Surrogate-model predictions for materials that may not exist (not calculations):

Sr2CuCrPO3 [#146]; ML-r²SCAN; hole effective mass 2.02 m₀